Crystal & Functional & Remark & VBM of the first layer relative to the second layer [eV] \\
\hline
SrHf0.5Ti0.5O3/PbTiO3 on KTaO3(001) & an ML model of a dielectric-dependent hybrid with spin–orbit coupling & this method failed a lab check & -1.34 \\
LaScO$_{3}$/AgSbO$_{3}$ heterojunction on K$_{0.5}$Ag$_{0.5}$NbO$_{3}$(001) & an ML model of a dielectric-dependent hybrid with spin–orbit coupling & this method failed a lab check & -0.62 \\
KTaO$_{3}$/La$_{0.5}$Y$_{0.5}$Al$_{0.25}$Sc$_{0.75}$O$_{3}$ heterojunction on NaNbO$_{3}$(001) & an ML model of a dielectric-dependent hybrid with spin–orbit coupling & this method failed a lab check & -0.27 \\
β-Ga$_{2}$O$_{3}$/β-(Al$_{0.75}$Ga$_{0.25}$)$_{2}$O$_{3}$ heterojunction on β-Sc$_{2}$O$_{3}$(010) & an ML model of a dielectric-dependent hybrid with spin–orbit coupling & this method failed a lab check & 0.17 \\
SrHf$_{0.25}$Sn$_{0.75}$O$_{3}$/PbHfO$_{3}$ heterojunction on K$_{0.5}$Na$_{0.5}$Ta$_{0.25}$Nb$_{0.75}$O$_{3}$(001) & an ML model of a dielectric-dependent hybrid with spin–orbit coupling & this method failed a lab check & -1.41 \\
PbHfO3/SrSnO3 on Ba0.5Pb0.5Hf0.5Ti0.5O3(001) & an ML model of a dielectric-dependent hybrid with spin–orbit coupling & this method failed a lab check & 1.43 \\
Ba0.5Ca0.5TiO3/BaSn0.5Ge0.5O3 on Ba0.5Sr0.5Sn0.25Ge0.75O3(001) & an ML model of a dielectric-dependent hybrid with spin–orbit coupling & this method failed a lab check & 0.38 \\
AgTaO3/LaAlO3 on SrHfO3(001) & an ML model of a dielectric-dependent hybrid with spin–orbit coupling & this method failed a lab check & 0.47 \\